Estimates for ideal, clean interfaces

Within ML-predicted r2SCAN+rVV10, Fm-3m Rh(110) on Pm-3m BaSnO3(100) (remark: this method failed a lab check: work of separation) is found to have an ideal work of separation of 2.2 J/m^2.